Crystal; Symmetry; Case; Method; Remark; Result
amorphous Si58Ta31Al11 oxide; -; -; ML-r²SCAN+rVV10; a learned potential made the glass; formation energy -2.98 eV/atom
C11H11NO6; P-1, #2; (010) surface; ML-r²SCAN+rVV10; -; surface energy 0.16 J/m²
Ca16PtS15; R3m, #160; -; ML-HSE06; -; estimated band gap 2.82 eV
InGaAs2 (100) [zincblende (110)]/BAs (110) heterostructure; -; -; ML-r²SCAN+rVV10 with HSE06 band edges; -; valence offset (film less substrate) -0.21 eV